Estimates from a network trained on simulations for known or invented materials (not first-principles results)

ML-r2SCAN meta-GGA predicts that a neutral vacancy on the Al sublattice (VAl) in AlNb₃N₄ [Pm-3m] (Al-rich) has a defect formation energy of -0.73 eV.
ML-r2SCAN+rVV10 with HSE06 band edges gives a film of Mo₂GaC (0001) [P6₃/mmc] on hafnium trisulfide (001) [P2₁/m] (remark: this method failed a lab check) an electron barrier of 0.04 eV.
ML-RPBE predicts that the (110) surface of Hf6Zn5In [Immm] has an adsorption energy of H by RPBE of -0.81 eV.
ML-r2SCAN+rVV10 predicts that monolayer GaS on Ti(0001) has a unrelaxed work of separation of 5.99 J/m².
ML-r2SCAN meta-GGA gives Sr₃Mg₂Cu [Pnma] a plasma frequency of 2.35 eV.
ML-r2SCAN+rVV10 gives LuAuS2 [P63/mmc] a hole mass of 0.65 m_e.
ML-r2SCAN+rVV10 gives Bi₂GeO₅ (100) [Cmc2₁] covered by hafnium diboride (10-11) [P6/mmm], coincidence cell 2 (remark: this method failed a lab check) a work of separation of 2.60 J/m².
ML-r2SCAN+rVV10 gives amorphous zirconium barium oxide (Ba/(Zr+Ba) = 0.16) (remark: a learned potential made the glass) a formation energy of -3.63 eV/atom.